Estimates, from a fitted model

For each compound: ML-estimated resistivity ρ [μΩ cm]; ML-estimated Youngs modulus [gigapascals]
Cd3N: 65, 73
Ce3GaO: 64, 96
LuPV: 119, 179
Pt5Y: 27.5, 236
NiP2Sn: 58, 137
GdMg1.85Pt0.15: 118, 66
CaGe2Os2: 147, 141
PPr3: 135, 68
Ho2Zn15Ga2: 27.4, 133
Sr2Cu3Ga4Sn: 23.4, 84
HfNbSe4TaZr: 153, 143
Ru3Si2Tm: 72, 241
Fd-3m KTi2O4: 242, 145
Nb3Ge7: 69, 278
Au0.6Ru0.4Ni2Sn4: 35.1, 126
Ca4Fe3Au5: 57, 78